Estimates for ideal, clean interfaces

Ti<sub>3</sub>AlN(100) on MgTa<sub>2</sub>O<sub>6</sub>(100)
functional: estimated r2SCAN+rVV10
remark: this method failed a lab check: work of separation
work of separation: 1.5 J/m²

K(110)/LiYF<sub>4</sub>(112) interface
functional: estimated r2SCAN+rVV10
remark: this method failed a lab check: a work of adhesion's change between two substrates
work of separation: 0.4 J/m²

Fm-3m Ni(100) on R-3c InF3(0001)
functional: estimated r2SCAN+rVV10
remark: this method failed a lab check: work of separation
work of separation: 1 J/m²

LuIr<sub>2</sub>(111) on Ni<sub>3</sub>N(0001)
functional: estimated r2SCAN+rVV10
work of separation: 4.6 J/m²

R-3m PtTe(0001) on Pnma SrZnO2(001)
functional: estimated r2SCAN+rVV10
remark: this method failed a lab check: work of separation
work of separation: 0.7 J/m²

ZrMo<sub>2</sub>(100) on tetragonal HfO<sub>2</sub>(001)
functional: estimated r2SCAN+rVV10
remark: this method failed a lab check: work of separation
work of separation: 2 J/m²

ZrSi(010) on LuPd(100)
functional: estimated r2SCAN+rVV10
work of separation: 2.8 J/m²

Y<sub>2</sub>C(10-14) on Ru<sub>5</sub>Si<sub>3</sub>(100)
functional: estimated r2SCAN+rVV10
work of separation: 3.6 J/m²

Pm-3m ScPt(111) on Fm-3m Rh(111)
functional: estimated r2SCAN+rVV10
work of separation: 3.7 J/m²

P63/mmc Ti(0001) on Cmc21 MoP2(021)
functional: estimated r2SCAN+rVV10
work of separation: 4.3 J/m²

LaNi<sub>2</sub>(111) on Ir(111)
functional: estimated r2SCAN+rVV10
work of separation: 3.7 J/m²

Pt<sub>3</sub>Ge(101) on ScAl<sub>3</sub>N<sub>4</sub>(010) [wurtzite (11-20)]
functional: estimated r2SCAN+rVV10
remark: this method failed a lab check: work of separation
work of separation: 2.4 J/m²